Surrogate-model predictions

{"formula": "Si", "case": "Al_Si–Na_i complex", "xc": "surrogate HSE06", "pair binding energy (positive = bound) for neutral pair from neutral constituents [eV]": 1.71}
{"formula": "HfO2", "sg": "Pca21", "case": "Cu on Hf's site next to interstitial Ni", "xc": "ML-predicted HSE06", "remark": "shallow levels aren't counted", "(-3/-4) transition level above the valence band [eV]": 5.85}
{"formula": "corundum (Al2O3)", "case": "Zn_Al–K_i complex", "xc": "ML-estimated HSE06", "pair binding energy (positive = bound) for (Zn_Al-K_i)•• from Zn_Al• + K_i• [eV]": 0.06}
{"formula": "HfZrO4", "sg": "Pc", "case": "Al on Zr's site next to Cu on Zr's site, an ordered alloy", "xc": "ML-HSE06", "pair binding energy (positive = bound) for (Al_Zr-Cu_Zr)′′′ from Al_Zr′ + Cu_Zr′′ [eV]": 0.19}
{"formula": "AlAs", "case": "Hf_Al–F_i complex", "xc": "ML-estimated HSE06", "pair binding energy (positive = bound) for EF = Ev + Eg/2 [eV]": 0.77}
{"formula": "4H-SiC", "case": "N_C–Te_Si complex", "xc": "surrogate HSE06", "remark": "shallow levels aren't counted", "(+3/+2) triple donor level above the valence band [eV]": 0.92}
{"formula": "Sc2O3", "sg": "No. 206", "case": "V_Sc-mediated Lu_Sc diffusion, bixbyite, q=-3", "xc": "ML-estimated r2SCAN", "migration barrier [eV]": 2.88}
{"formula": "Ga2O3", "sg": "No. 12", "case": "Au diffusing interstitially, β-phase, q=+3", "xc": "surrogate r2SCAN", "migration barrier [eV]": 1.12}
{"formula": "ZnO", "case": "S_O–Si_O complex", "xc": "surrogate HSE06", "pair binding energy (positive = bound) for neutral pair from neutral constituents [eV]": 0.32}
{"formula": "ZrO2", "sg": "No. 14", "case": "V_Zr-mediated B_Zr diffusion, monoclinic, q=-5", "xc": "ML-estimated HSE06", "migration barrier [eV]": 2.22}
{"formula": "GaP", "case": "O_P–Y_Ga complex", "xc": "ML-HSE06", "remark": "shallow levels aren't counted", "(+1/0) donor level above the valence band [eV]": 1.32}
{"formula": "Ge", "case": "La_Ge–Si_Ge complex", "xc": "ML-predicted HSE06", "remark": "shallow levels aren't counted", "(+1/0) donor level above the valence band [eV]": 0.2}
{"formula": "C", "sg": "No. 227", "case": "S diffusing interstitially, diamond-cubic, q=-2", "xc": "surrogate r2SCAN", "migration barrier [eV]": 3.84}
{"formula": "MgO", "case": "Zr_Mg–V_O complex", "xc": "ML-estimated HSE06", "pair binding energy (positive = bound) for (Zr_Mg-V_O)•• from Zr_Mg•• + V_O× [eV]": 0.26}
{"formula": "BN", "sg": "F-43m", "case": "La on B's site next to Zn on B's site", "xc": "ML-predicted HSE06", "pair binding energy (positive = bound) for (La_B-Zn_B)× from La_B× + Zn_B× [eV]": 1}
{"formula": "ZnGaInO4", "sg": "No. 10", "case": "Sb_Zn–Sn_Zn complex, an ordered alloy", "xc": "ML-predicted HSE06", "pair binding energy (positive = bound) for p-type limit, EF = Ev [eV]": -1.74}